Task: estimate the ML-r2SCAN, quasi-harmonic to first order result for ThScAu2InSn (P-4m2).
Answer: mean linear thermal expansion coefficient at 300 K from r2SCAN 9.7 ppm/°C

Q: What does ML-r2SCAN, quasi-harmonic to first order give for CaTi3N4 (Pm-3m)?
A: The mean linear thermal expansion coefficient at 300 K from r2SCAN is 10.7 ppm/°C.

Q: What does ML-r2SCAN, quasi-harmonic to first order give for Al₆Mn₂V₉Zn₄ (R3̄m)?
A: The mean linear thermal expansion coefficient at 300 K from r2SCAN is 11.8 ppm/°C.

Task: estimate the ML-r²SCAN result for Ta2VNi6B12 (Immm).
Answer: αV/3 at 300 K 7.1 ppm/°C

Q: What does ML-r²SCAN give for LaGa (Cmcm)?
A: The αV/3 at 300 K is 12.5 ppm/°C.

Task: estimate the ML-r2SCAN, quasi-harmonic to first order result for Nb3Rh (Pm-3n).
Answer: mean linear thermal expansion coefficient at 300 K from r2SCAN 5.9 ppm/°C

Task: estimate the ML-r2SCAN, quasi-harmonic to first order result for LaCoGe2RuN (P-3m1).
Answer: mean linear thermal expansion coefficient at 300 K from r2SCAN 8.8 ppm/°C

Q: What does ML-r²SCAN give for SrCaCu6O8 (Cmmm)?
A: The αV/3 at 300 K is 10.8 ppm/°C.